| compound | space group | system | theory | result |
|---|---|---|---|---|
| triclinic silver thiophosphate (Ag3PS4) | #2 | neutral Ag-site vacancy (VAg), Ag-rich regime | ML-r2SCAN+rVV10 | energy of formation 0.66 eV |
| (11-20) trigonal Sr4Ru2O9 surface | #150 | - | ML-r2SCAN+U | specific surface energy 0.90 J/m^2 |